Estimates, from a fitted model

Columns: ML-estimated band gap [electron-volts]; ML-estimated atomic volume Ω [Å³]; ML-estimated heat of formation [eV/atom]; ML-estimated indentation hardness [HV]
K8Na3BiO7, 2.59 19.9 -1.43 160
P0.99Cs0.01, 0.74 21 -0.04 380
RbCo2Br5, 2.91 29 -1.05 100
Sn0.92Ge0.08Se, 0.84 27 -0.43 80
LiBr6O6, 3.17 21 -0.35 110
Cu6PS5I (F-43m), 2.17 18.3 -0.33 260
BeGa2O4 (Pnma), 5.63 9.2 -2.52 1600
LiMgCd2AsS5, 2.73 22 -0.88 220
AlTa4Se8, 0.19 21 -0.95 500
Ba3Ge(InTe4)2, 0.97 36 -1.07 180
Li3SbTe4, 0.79 29 -0.63 110
BaMgAs2I3F7, 3.61 23 -2.31 160
Bi3AsO7, 3.04 15.2 -1.36 360
Tl1.2Ag1.8VS4, 1.48 24 -0.50 130
BaEr2Nb2O9, 3.96 13.6 -3.42 729
Eu(SbO2)2, 1.93 17.8 -2.11 290
Sn0.1Ca0.9Se, 2.99 26 -2.08 240
TaTlSe4, 0.92 26 -0.58 120
Cs2SnCl6O18, 5.98 17.1 -0.50 120
Sr5Si2N6 (C2/c), 2.67 16.5 -1.21 702
HCO0.1S0.9NI0.04, 2.86 14.2 0.11 130
YAgS2 (P-3m1), 2.62 22 -1.58 170
Tl2Ho2In2Te7, 0.96 33 -0.84 150
Dy4Zr(SO)4, 2.16 17.2 -3.14 625
Ga0.95Te0.04Cd0.05Sb0.96, 0.73 29 -0.21 410
Si0.85Ge0.15O2, 7.46 12.7 -2.97 1100
LiAg3Ti0.9Al0.1Te4, 1.28 28 -0.48 170
TbBiW2O9, 3.26 13.9 -2.40 520
NaBr0.1Cl0.9 (Fm-3m), 7.90 23 -2.10 19
Al2Te0.8Se2.2, 2.84 28 -0.99 270
Li0.5Ge0.94Sn0.06Pb1.75S4, 1.99 24 -0.60 140
Be0.59Zn0.41O, 5.86 8.7 -2.58 1000